ML-r2SCAN gives MnPt (Cmcm) a phonon-limited resistivity at 300 K of 16.1 μΩ cm.
ML-r2SCAN gives MnSi3P3 (P21) a phonon-limited resistivity at 300 K of 74 μΩ cm.